Machine-learning estimates, not calculations

GaN, H in interstitial configuration, q = -1, wurtzite by ML-predicted HSE06 -> migration enthalpy 1.36 eV
monoclinic ZrO2 [P21/c], Be interstitial beside an Al_Zr substitution by ML-predicted HSE06 -> pair binding energy (Al_Zr(-1) + Be_i(+2) → Al_Zr–Be_i(+1)) 1.36 eV
monoclinic HfO2, single Nb atom replacing Hf immediately neighbouring F at an interstitial site by ML-predicted HSE06 -> binding energy of the pair in charge state +1 -0.02 eV
α-quartz SiO2, interstitial O directly beside an extra F atom between lattice sites by ML-HSE06 -> energy released by the reaction F_i(-1) + O_i(-2) → F_i–O_i(-3) -1.01 eV
monoclinic Ga2O3, first-neighbour pair formed by Sc substituting for Ga and substitutional Ti on the Ga site by ML-estimated HSE06 (remark: shallow levels aren't counted) -> transition level above valence band (+1/0) 3.58 eV
wurtzite ZnO, N_O-Si_O complex by ML-estimated HSE06 (remark: shallow levels aren't counted) -> E_C − ε(+4/+3) 2.38 eV
4H-SiC, Cl occupying one C site paired with an extra Na atom between lattice sites at nearest-neighbour distance by estimated HSE06 -> charge-neutral pair binding energy 1.47 eV
InGaZnO4 [P2/m], barium migration by the interstitial mechanism, ordered crystalline, charge +2 by surrogate r2SCAN -> kinetic barrier to long-range diffusion 1.37 eV
zinc-blende AlAs [F-43m], nearest-neighbor pair of a sodium interstitial and gallium in place of one aluminum atom by surrogate HSE06 -> pair binding energy (Ga_Al(0) + Na_i(+1) → Ga_Al–Na_i(+1)) 0.06 eV
α-quartz GeO2 [P3121], C on Ge's site next to In on Ge's site by estimated HSE06 -> binding energy of the neutral pair 1.13 eV
cubic Sc2O3, P_Sc-H_i pair by surrogate HSE06 -> association energy for P_Sc(0) + H_i(-1) → P_Sc–H_i(-1) 1.34 eV
C [Fd-3m], substitutional Al on the C site next to an extra N atom between lattice sites by estimated HSE06 -> neutral complex dissociation energy 3 eV
MgO [Fm-3m], nearest-neighbour configuration of Cl at a site normally held by O and Re occupying one Mg site by ML-HSE06 -> charge-conserving binding energy for Cl_O(+1) + Re_Mg(+2) → Cl_O–Re_Mg(+3) -0.97 eV
silicon, nearest-neighbour pair of a vacancy on the Si sublattice and one N atom in an interstitial position by ML-HSE06 -> stabilization energy of the pair in v_Si(0) + N_i(0) → v_Si–N_i(0) 2.83 eV
anatase TiO2 [I41/amd], nearest-neighbour pair of substitutional Sn on the Ti site and a single Al atom replacing Ti by ML-predicted HSE06 -> pair binding energy (Al_Ti(-1) + Sn_Ti(0) → Al_Ti–Sn_Ti(-1)) 0.04 eV
rutile SnO2, one Fe atom in place of a host Sn atom as a nearest neighbour of Sr at a site normally held by Sn by surrogate HSE06 -> complex binding energy for total charge +2 0.75 eV